ML estimates for known or invented materials (not simulated directly)

According to ML-r²SCAN+rVV10, triclinic ZnTlO3 in P-1, #2 (at 300 kelvin) has a median lifetime of the phonons responsible for heat conduction of 10.0 ps.